Compound & Symmetry & Functional & Result \\
\hline
In$_2$P$_3$N$_7$ & P$\bar{4}$2$_1$m & ML-r²SCAN+rVV10 & energy of formation -0.44 eV per atom \\
Sc3Pt2Ga4 & C2/m & ML-r²SCAN & shear modulus 61 GPa \\